Output of a DFT surrogate (not simulated directly):

- a-Si0.88Mg0.12O1.64N0.16: an ML model of a learned potential mass per unit volume 2.4 g/cc
- nickel monoaluminide (110) in contact with yttrium hexaboride (111) (calcium hexaboride structure): ML-r2SCAN+rVV10 (remark: this method failed a lab check) work of interfacial separation per unit area 2.0 J/m^2
- Ba2Sr9Ca intermetallic (#123), (001) face: ML-DFT-r2SCAN work function φ 2.5 eV
- Ru(Nb) alloy at 500 K: ML-DFT-r2SCAN grain-boundary segregation free energy ΔG_seg -0.3 eV
- Rb6Zr2TiV6O24 (#111): ML-DFT-HSE06 predicted Eg 4.6 eV
- CoGeTeO6 (#113): ML-r2SCAN+U+rVV10 incompressibility 196 GPa
- scandium hafnium nitride Sc3Hf4N8 (#166): ML-r2SCANh ΔHf -2.0 eV per atom
- CaCr4Sn8 intermetallic (#139): ML-DFT-r2SCAN (remark: without LO-TO splitting) ω_max(Γ) 224 1/cm
- lead magnesium sulfide PbMgS2 (#166): ML-DFT-r2SCAN hole effective mass mp* 0.4 m_e
- potassium aluminate (#122): ML-DFT-r2SCAN hole effective mass mp* 3 m_e
- C20H26N4O6S2 (#2), N_C: ML-DD-RSH-CAM (remark: further charges may be stable) (0/+1) thermodynamic transition level above the valence band edge 2.0 eV
- yttrium oxyorthogermanate (#14), As_O: ML-DFT-HSE06 (remark: further charges may be stable) (-1/0) thermodynamic transition level above the valence band edge 3.1 eV